Neural-network predictions for possibly hypothetical materials (not simulated directly)

Fm-3m Ir(100) on Pnma MoO3(100) was studied in ML-r2SCAN+rVV10 with HSE06 band edges (remark: this method failed a lab check), where its n-type SBH equals 0.22 eV. cubic LaP(100) covered by hexagonal WN(0001) was studied in ML-r2SCAN+rVV10 with HSE06 band edges (remark: this method failed a lab check), where its n-type SBH equals -0.46 eV.